AlP/In0.9375Ga0.0625P0.625Sb0.375 interface, coherently strained to (001)-oriented In0.75Al0.25As
functional: ML-HSE06+SOC
remark: this method failed a lab check
band offset CBM(second layer) − CBM(first layer): 0.05 eV